Mg2Pt3S8 in C2/m, #12 was studied in ML-HSE06, where its electronic part of the relative permittivity (ε_el) equals 8. Within ML-HSE06, FeCo6Cu4C2O18 in P2_12_12_1, #19 is found to have an electronic part of the relative permittivity (ε_el) of 5.3. Al2Te2S in C2221 was studied in ML-HSE06, where its electronic part of the relative permittivity (ε_el) equals 5.9. Within ML-r2SCAN, BaSm2Al2O7 in R3 is found to have an electronic part of the relative permittivity (ε_el) of 4.1. Within ML-HSE06, on the structure from r2SCAN+rVV10, MgMnTe2 in Pmn2_1, #31 is found to have an electronic part of the relative permittivity (ε_el) of 5.5. C4H8Cl2CoO2 in C2/c, #15 was studied in ML-HSE06, where its electronic part of the relative permittivity (ε_el) equals 2.6. Within ML-HSE06, Ca3Mo2O9 in P2_1/m, #11 is found to have an electronic part of the relative permittivity (ε_el) of 3.2. Within ML-r2SCAN, NaInBr4 in Pnna, #52 is found to have an ion-clamped dielectric constant (r²SCAN) of 3.1. ordered Hg0.5Zn0.5F2 in Cmc2_1, #36 was studied in ML-r2SCAN, where its ion-clamped dielectric constant (r²SCAN) equals 2.9. SmNi(SeO4)(OH)3 in Pnma, #62 was studied in ML-r2SCAN+U and HSE06, where its electronic part of the relative permittivity (ε_el) equals 3.0. Ba3Zn6Si4TeO20 in P2_1, #4 was studied in ML-HSE06, where its electronic part of the relative permittivity (ε_el) equals 3.0. Within ML-HSEsol, LiAlSi2O6·H2O in P1, #1 is found to have an electronic part of the relative permittivity (ε_el) of 2.3.